Task: estimate the ML-r2SCAN+rVV10 result for C$_{6}$H$_{4}$N$_{2}$O (No. 14).
Answer: density-of-states mass of conduction electrons 6.3 m0

Q: What does ML-DD-r2SCANH with spin-orbit coupling give for BaRaLaBiO5 (P212121)?
A: The difference between the lowest direct and fundamental band gaps (E$_{dir}$ − E$_{g}$) in DD-r2SCANH is 0.033 eV.

Task: estimate the ML-r2SCAN+rVV10 result for KAg$_{5}$F$_{8}$ (No. 82).
Answer: smallest intraband plasma frequency 0.41 eV

Task: estimate the ML-DFT (r2SCAN) result for Y6Ag13In4 (Im-3m).
Answer: density of states at the Fermi level 0.517 per eV per atom

Task: estimate the ML-r2SCAN+rVV10 result for GeSnSb$_{2}$ (No. 115).
Answer: E$_{form}$ (SOC) 0.11 eV per atom

Q: What does ML-r2SCAN+rVV10 shifted to the HSE06 gap give for C$_{13}$H$_{21}$NO$_{2}$ (No. 2)?
A: The Abbe value is 45.4.

Task: estimate the ML-r2SCAN+rVV10 result for Ba$_{6}$In$_{3}$Ga$_{3}$Se$_{16}$ (No. 36).
Answer: density of states effective mass of holes 3.37 m0

Task: estimate the ML-DFT (r2SCAN) result for KEu$_{2}$Cu$_{5}$Ni$_{2}$S$_{14}$ (No. 74).
Answer: interband contribution to ε$_{2}$ at 1.5 eV 6.5

Task: estimate the ML-r2SCAN+rVV10 with HSE06 band edges result for an As-for-Se substitution in indium monoselenide (InSe) (No. 194) (defect formation energy minimized over growth conditions) (remark: further charges may be stable).
Answer: E$_{f}$(q = +1, E$_{F}$ = E$_{VBM}$) 1.67 eV

Task: estimate the ML-r2SCAN and HSE06 result for Sr$_{4}$AgRh$_{3}$F$_{16}$ (No. 140).
Answer: band strength A of the most intense IR absorption 1342 km/mol

Q: What does ML-r2SCAN with HSE06 band edges give for a Ga-for-La substitution in LaZnAsO (No. 129) (remark: further charges may be stable)?
A: The (−1/0) defect level below the bottom of the conduction band is 0.50 eV.

Task: estimate the ML-DFT (r2SCAN) result for strontium borohydride (Sr(BH$_{4}$)$_{2}$) (No. 122).
Answer: ρ 1.74 g/cm³

Task: estimate the ML-r2SCAN+rVV10 result for BaSnTe$_{2}$ (No. 140).
Answer: elastic stiffness C33 65 GPa

Task: estimate the ML-r2SCAN+U result for Ba$_{15}$Cu$_{8}$ScO$_{24}$ (No. 1).
Answer: Debye temperature (Θ$_{D}$) 328 K

Task: estimate the ML-DFT (r2SCAN) result for CaIn$_{2}$As$_{8}$Rh (No. 187).
Answer: phonon free energy F$_{ph}$(298 K) -34 meV/atom

Task: estimate the ML-DFT (r2SCAN) result for Ir4GaC2S (P-6m2) (remark: probably metallic, and in good metals electrons carry most of the heat).
Answer: κ$_{L}$,min 0.97 W/(m K)

Task: estimate the ML-DFT (r2SCAN) result for Ca$_{4}$AmO(BO$_{3}$)$_{3}$ (No. 8) (evaluated at temperature T = 300 K).
Answer: median mean free path of heat-carrying phonons 5.2 nm

Task: estimate the ML-r2SCAN+rVV10 result for ThAs2 (P4/nmm).
Answer: universal anisotropy index (5G_V/G$_{R}$ + K$_{V}$/K$_{R}$ − 6) 0.43

Task: estimate the ML-DFT (r2SCAN) result for RhNiCu$_{2}$ (No. 187).
Answer: density of states at the Fermi level 0.80 per eV per atom

Task: estimate the ML-r2SCAN+rVV10 and HSE06 result for RbCoS2 (Immm).
Answer: band strength A of the most intense IR absorption 237 km/mol

Q: What does ML-r2SCAN+U give for Sr$_{2}$YFe$_{3}$O$_{8}$ (No. 139) (evaluated at temperature T = 300 K)?
A: The upper cut-off frequency enclosing 90% of the integrated spectral thermal conductivity κ(ω) is 355 1/cm.

Task: estimate the ML-DFT (r2SCAN) result for Ho$_{2}$SiSe (No. 8).
Answer: universal anisotropy index (5G_V/G$_{R}$ + K$_{V}$/K$_{R}$ − 6) 0.57

Q: What does ML-DFT (r2SCAN) give for Na$_{6}$Mg$_{2}$SnAs$_{2}$Se$_{4}$O$_{18}$ (No. 164)?
A: The energy separation between the two lowest conduction bands is 0.55 eV.

Q: What does ML-r2SCAN+rVV10 give for Ca$_{2}$Mg$_{3}$O$_{5}$ (No. 62)?
A: The transverse sound velocity is 5.09 km s⁻¹.

Task: estimate the ML-DFT (r2SCAN) result for Y$_{3}$ScIn$_{12}$ (No. 123) (remark: probably metallic, and in good metals electrons carry most of the heat).
Answer: κ$_{L}$,min 0.504 W/(m K)

Q: What does ML-r2SCAN+U shifted to the HSE06 gap give for ZnAs2TiO6 (R3)?
A: The maximum theoretical PV efficiency for a 0.5-micrometer-thick absorber (direct absorption only) is 0.0 %.

Task: estimate the ML-DFT (r2SCAN) result for langasite-type Sr$_{3}$Al$_{3}$NbSi$_{2}$O$_{14}$.
Answer: ionic contribution to the dielectric constant 8.3

Task: estimate the ML-DFT (r2SCAN) result for MnAu$_{6}$Co (No. 139).
Answer: μ$_{0M}$ 0.391 T

Task: estimate the ML-DFT (r2SCAN) result for LaCuAuGa (F-43m).
Answer: cohesive energy 4.01 eV per atom

Q: What does ML-r2SCAN+rVV10 with HSE06 band edges give for Ge(100)/B(11$\bar{2}$0)?
A: The CBO (film relative to the substrate) is -1.36 eV.

Q: What does ML-DFT (r2SCAN) give for Re$_{3}$FeIr$_{2}$ (No. 187)?
A: The Fermi-level spin polarization magnitude is 0.2 %.

Q: What does ML-DFT (r2SCAN) give for NaLa2IrO6 (P21/c)?
A: The phonon free energy F$_{ph}$(50 K) is 56.8 meV/atom.